Machine-learning estimates, not calculations

1. monoclinic HfO2, P occupying one O site adjacent to the F_i defect: ML-estimated HSE06 binding energy with pair and constituents neutral 3.09 eV
2. monoclinic ZrO2, complex of Ca at a Zr site and Zn at a Zr site: estimated HSE06 binding energy evaluated at the host's own trapped hole's level 0.69 eV
3. 3C-SiC, nearest-neighbor pair of a Li_Si substitution and B in place of one Si atom: ML-predicted HSE06 (remark: shallow levels aren't counted) E_C − ε(0/-1) 1.51 eV